Calculated results with some random noise added

Within approximate HSE06, a pair made of yttrium incorporated on the hafnium sublattice and fluorine incorporated on the oxygen sublattice in monoclinic HfO2 is found to have a binding energy E_b (energy released on pairing) for neutral defects of 5.62 eV.

Al on Si's site next to B on Si's site in 4H-SiC (P63mc) was studied in approximate HSE06, where its binding energy E_b (energy released on pairing) for (Al_Si-B_Si) (q = -1) formed from Al_Si (q = -1) + B_Si (q = 0) equals 0.12 eV.

Within approximate HSE06, P on N's site next to a vacancy of N in wurtzite GaN (P63mc) is found to have a binding energy E_b (energy released on pairing) for (P_N-Va_N) (q = +1) formed from P_N (q = 0) + Va_N (q = +1) of 0.42 eV.

A pair made of hafnium incorporated on the zirconium sublattice and gallium incorporated on the zirconium sublattice in monoclinic ZrO2 (P2_1/c, no. 14) was studied in approximate HSE06, where its binding energy E_b (energy released on pairing) for (Ga_Zr-Hf_Zr) (q = 0) formed from Ga_Zr (q = 0) + Hf_Zr (q = 0) equals -0.34 eV.

Al on Ti's site next to a vacancy of Sr in tetragonal SrTiO3 (I4/mcm) was studied in approximate HSE06 (remark: sensitive to the host's soft mode; the perfect host can distort, which the reference lacks; the host may rearrange around Al_Ti–v_Sr(0); the host may rearrange around v_Sr(0)), where its binding energy E_b (energy released on pairing) for Fermi level at the host's own trapped hole's level equals 0.77 eV.

A pair made of lithium incorporated on the beryllium sublattice and lithium incorporated on the beryllium sublattice in wurtzite BeO was studied in approximate HSE06, where its binding energy E_b (energy released on pairing) for neutral defects equals 0.19 eV.

A pair made of a vacant gallium site and tungsten incorporated on the indium sublattice in monoclinic Ga1 In1 O4 Zn1 (P2/m, no. 10) (chemically ordered alloy) was studied in approximate HSE06 (remark: W_In–v_Ga(0) can rearrange into a lower defect; W_In–v_Ga can rearrange into a lower defect; W_In(+3) may not be converged; the host may rearrange around v_Ga(0); v_Ga can rearrange into a lower defect), where its binding energy E_b (energy released on pairing) for Fermi energy at mid-gap equals 2.67 eV.

Within approximate HSE06, a pair made of oxygen incorporated on the nitrogen sublattice and carbon incorporated on the nitrogen sublattice in beta-Si3N4 (P6_3/m, no. 176) is found to have a binding energy E_b (energy released on pairing) for (C_N-O_N) (q = +2) formed from C_N (q = +1) + O_N (q = +1) of -0.44 eV.

A pair made of gallium at a substitutional site and gold at a substitutional site in diamond cubic Si was studied in approximate HSE06, where its binding energy E_b (energy released on pairing) for (Au_Si-Ga_Si) (q = -2) formed from Au_Si (q = -1) + Ga_Si (q = -1) equals 0.35 eV.

A pair made of zinc incorporated on the gallium sublattice and zinc incorporated on the gallium sublattice in zincblende GaP was studied in approximate HSE06, where its binding energy E_b (energy released on pairing) for Fermi energy at the conduction band edge equals -0.73 eV.

Within approximate HSE06, Al on Ti's site next to Nb on Ti's site in anatase TiO2 (I41/amd) is found to have a binding energy E_b (energy released on pairing) for neutral defects of 2.64 eV.

B on Ge's site next to Sn on Ge's site in diamond-cubic Ge (Fd-3m) was studied in approximate HSE06, where its binding energy E_b (energy released on pairing) for (B_Ge-Sn_Ge) (q = -1) formed from B_Ge (q = -1) + Sn_Ge (q = 0) equals 0.3 eV.

Within approximate HSE06, Sc on Al's site next to Zr on Al's site in wurtzite AlN (P63mc) is found to have a binding energy E_b (energy released on pairing) for neutral defects of 0.84 eV.

Within approximate HSE06, Hf on Al's site next to La on Al's site in alpha-Al2O3 (R-3c) is found to have a binding energy E_b (energy released on pairing) for (Hf_Al-La_Al) (q = +1) formed from Hf_Al (q = +1) + La_Al (q = 0) of 0.55 eV.

A pair made of silicon incorporated on the yttrium sublattice and silicon incorporated on the yttrium sublattice in cubic Y2O3 was studied in approximate HSE06 (remark: the host may rearrange around Si_Y–Si_Y(-2)), where its binding energy E_b (energy released on pairing) for (Si_Y-Si_Y) (q = -2) formed from Si_Y (q = -1) + Si_Y (q = -1) equals 0.68 eV.

A pair made of magnesium incorporated on the hafnium sublattice and magnesium incorporated on the hafnium sublattice in monoclinic Hf1 O4 Zr1 (Pc, no. 7) (chemically ordered alloy) was studied in approximate HSE06 (remark: Mg_Hf–Mg_Hf(-4) can rearrange into a lower defect; Mg_Hf–Mg_Hf(-4) may not be converged), where its binding energy E_b (energy released on pairing) for (Mg_Hf-Mg_Hf) (q = -4) formed from Mg_Hf (q = -2) + Mg_Hf (q = -2) equals -1.12 eV.

A pair made of a hydrogen interstitial and titanium incorporated on the hafnium sublattice in tetragonal Hf1 O4 Si1 (I4_1/amd, no. 141) was studied in approximate HSE06, where its binding energy E_b (energy released on pairing) for (Ti_Hf-H_i) (q = +1) formed from Ti_Hf (q = 0) + H_i (q = +1) equals 0.21 eV.

A pair made of a potassium interstitial and sulfur incorporated on the oxygen sublattice in low quartz (SiO2) was studied in approximate HSE06 (remark: S_O–K_i(+2) is lower with its parts further apart), where its binding energy E_b (energy released on pairing) for (S_O-K_i) (q = +2) formed from S_O (q = +1) + K_i (q = +1) equals -0.87 eV.

Within approximate HSE06, As on C's site next to a vacancy of C in C (Fd-3m) is found to have a binding energy E_b (energy released on pairing) for neutral defects of 9.84 eV.

Ti on Mg's site next to a vacancy of Mg in MgO (Fm-3m) was studied in approximate HSE06, where its binding energy E_b (energy released on pairing) for (Ti_Mg-Va_Mg) (q = 0) formed from Ti_Mg (q = +2) + Va_Mg (q = -2) equals 1.77 eV.

Within approximate HSE06, a pair made of copper incorporated on the gallium sublattice and an arsenic-on-gallium antisite defect in zincblende GaAs is found to have a binding energy E_b (energy released on pairing) for (As_Ga-Cu_Ga) (q = +1) formed from As_Ga (q = +2) + Cu_Ga (q = -1) of 0.99 eV.

A pair made of sulfur incorporated on the nitrogen sublattice and oxygen incorporated on the nitrogen sublattice in cubic B1 N1 (F-43m, no. 216) was studied in approximate HSE06, where its binding energy E_b (energy released on pairing) for neutral defects equals 1.72 eV.

Within approximate HSE06, a pair made of chlorine incorporated on the tellurium sublattice and arsenic incorporated on the tellurium sublattice in zincblende CdTe is found to have a binding energy E_b (energy released on pairing) for (As_Te-Cl_Te) (q = 0) formed from As_Te (q = -1) + Cl_Te (q = +1) of 0 eV.

Within approximate HSE06, a pair made of an oxygen interstitial and boron incorporated on the silicon sublattice in zincblende SiGe (chemically ordered alloy) (remark: B_Si(-1) can rearrange into a lower defect) is found to have a binding energy E_b (energy released on pairing) for Fermi energy at the conduction band edge of 0.18 eV.

Within approximate HSE06, Cl on S's site next to a vacancy of S in 2H-MoS2 (P63/mmc) is found to have a binding energy E_b (energy released on pairing) for neutral defects of 0.97 eV.

Within approximate HSE06, a pair made of zinc incorporated on the indium sublattice and a phosphorus-on-indium antisite defect in zincblende InP (F-43m, no. 216) is found to have a binding energy E_b (energy released on pairing) for neutral defects of 1.91 eV.